{"compound": "GdLu2Mg2Ga2PO12", "space_group": "C2", "method": "ML-DFT (r2SCAN)", "estimated V(∂Eg^dir/∂V) [eV]": -6.80}